Surrogate-model predictions

According to estimated r2SCAN+rVV10, Fm-3m PrH2(110) on P63/m Nb3S4(10-10) has a work of separation of 1.6 J/m².